ML-r2SCAN with HSE06 band edges predicts that Li<sub>Ca</sub> in calcium aluminum nitride Ca<sub>3</sub>Al<sub>2</sub>N<sub>4</sub> (C2/c) (remark: further charges may be stable) has a trap level E<sub>t</sub> − E<sub>v</sub> (0/-) of 0.46 eV. ML-r2SCAN+rVV10 predicts that the (100) face of radium lead sulfide Ra<sub>2</sub>PbS<sub>4</sub> (P2<sub>1</sub>/c) (from the bulk band edges) has an ionization potential (IP) of 5.13 eV.